The (1 0 -1) face of Ta2MoC2 (space group C2/m) was studied in ML-GGA-PBEsol, where its WF equals 3.9 eV.
An isolated Ti solute atom in Mo was studied in ML-r²SCAN, where its dissolution energy from the elemental solute equals -1.0 eV.
Within ML-r²SCAN, the (0001) face of BaMg2As2Ir2Se5 (space group R-3m) is found to have a surface energy γ of 0.6 J/m2.
Y2Cu3In (space group P63/mmc) was studied in ML-r²SCAN, where its plasma energy equals 3.5 eV.